Machine-learning estimates, not calculations

ML-predicted r2SCAN+rVV10 predicts that RuAl (110) deposited on CoO-ended delafossite-type PtCoO2 (01−11) (remark: this method has passed no lab check, and failed one on pairs that react) has a work of separation of 2.87 J/m^2.

ML-predicted r2SCAN+rVV10 gives hexagonal YGa2 (10-11) grown on cubic YP (100) a work of separation of 1.46 J/m^2.

ML-predicted r2SCAN+rVV10 gives Fm-3m VN(100) on P3121 Te(10-10) (remark: this method failed a lab check: work of separation) a work of separation of 0.74 J/m^2.

ML-predicted r2SCAN+rVV10 gives In (101) deposited on B-ended CuAl2-type Ta2B (001) (remark: this method has passed no lab check, and failed one on pairs that react) a work of separation of 2.11 J/m^2.

ML-predicted r2SCAN+rVV10 predicts that orthorhombic ScAlN2 (110) [wurtzite (10-10)] grown on cubic SiGe (110) has a work of separation of 1.67 J/m^2.

ML-predicted r2SCAN+rVV10 predicts that orthorhombic SrSnO3 (001) grown on cubic CoAl2O4 (110) has a work of separation of 3.1 J/m^2.

ML-predicted r2SCAN+rVV10 gives I41md NbAs(101) on Fm-3m ZrC(100) a work of separation of 2.17 J/m^2.

ML-predicted r2SCAN+rVV10 gives Au (001) deposited on monazite-type LaPO4 (001) (remark: this method failed a lab check: a work of adhesion's change between two substrates) a work of separation of 0.67 J/m^2.

ML-predicted r2SCAN+rVV10 gives Fm-3m LuS(100) on R-3m Bi3Se4(0001) a work of separation of 1.13 J/m^2.

ML-predicted r2SCAN+rVV10 predicts that tetragonal HfH2 (112) grown on cubic InSb (100) (remark: this method failed a lab check: work of separation) has a work of separation of 1.32 J/m^2.

ML-predicted r2SCAN+rVV10 gives B2 TiTc (110) grown on rhombohedral LaAlO3 (11-20) (remark: this method failed a lab check: work of separation) a work of separation of 2.08 J/m^2.

ML-predicted r2SCAN+rVV10 predicts that AgMg (110) deposited on rock salt-type VC (110) (remark: this method has passed no lab check, and failed one on pairs that react) has a work of separation of 2.87 J/m^2.

ML-predicted r2SCAN+rVV10 predicts that hexagonal Hf (10-11) grown on rhombohedral SbI3 (0001) (remark: this method failed a lab check: work of separation) has a work of separation of 1.73 J/m^2.

ML-predicted r2SCAN+rVV10 gives orthorhombic SrSn (001) grown on tetragonal YSi2 (101) a work of separation of 1.14 J/m^2.

ML-predicted r2SCAN+rVV10 predicts that WC-type MoP (0001) grown on C15 NdMg2 (100) has a work of separation of 3.2 J/m^2.

ML-predicted r2SCAN+rVV10 predicts that hexagonal WC (10-10) grown on rhombohedral CdCN2 (01-12) (remark: this method failed a lab check: work of separation) has a work of separation of 1.12 J/m^2.

ML-predicted r2SCAN+rVV10 gives Pnma LaYO3(001) on R-3m KHoS2(10-14) a work of separation of 1.05 J/m^2.

ML-predicted r2SCAN+rVV10 gives rhombohedral PdCoO2 (0001) grown on tetragonal V3B2 (110) a work of separation of 6.01 J/m^2.

ML-predicted r2SCAN+rVV10 gives orthorhombic Ir3Si4 (100) grown on rhombohedral MoB2 (10-11) a work of separation of 3.94 J/m^2.

ML-predicted r2SCAN+rVV10 predicts that orthorhombic CoB (210) grown on L12 VIr3 (110) has a work of separation of 4.76 J/m^2.

ML-predicted r2SCAN+rVV10 predicts that α-SnWO4 (010) grown on orthorhombic BaTiO3 (100) has a work of separation of 0.43 J/m^2.

ML-predicted r2SCAN+rVV10 predicts that tetragonal CoPt (100) grown on cubic Yb (100) has a work of separation of 3.86 J/m^2.

ML-predicted r2SCAN+rVV10 gives tetragonal Nb3Si (100) grown on tetragonal Fe2B (101) a work of separation of 4.24 J/m^2.

ML-predicted r2SCAN+rVV10 predicts that cubic InAs (111)A grown on hexagonal SrCuAs (11-20) has a work of separation of 1.02 J/m^2.